{"compound": "amorphous C54Al27Mg19 oxide", "method": "ML-r²SCAN with HSE06's shift", "remark": "a learned potential made the glass; this method failed a lab check", "estimated optical band gap Eg from the Tauc plot [eV]": 6.4}
{"compound": "BaO(100) [Fm-3m]/Te(10-10) [P3_121] interface, lattice match 2", "method": "ML-r²SCAN+rVV10", "remark": "this method failed a lab check", "work of separation (WoS) [J/m²]": 0.5}
{"compound": "Ti15Al9AgPd23 intermetallic", "space_group": "Immm", "method": "ML-r2SCAN", "formation enthalpy [eV/atom]": -0.7}
{"compound": "Sc10Te19 (scandium telluride)", "space_group": "P4_2/n", "system": "(100) slab", "method": "ML-r2SCAN", "γ_surf [J/m²]": 0.4}